A fitted model's guesses.

Ca3Ga25Fe12CoSn [Amm2] | ML-DFT-r2SCAN | lowest plasmon frequency 15 eV
Rb4LiNp6CdS24 [P21/c] | ML-r²SCAN + SOC | r²SCAN energy gap with spin-orbit interaction 0.5 eV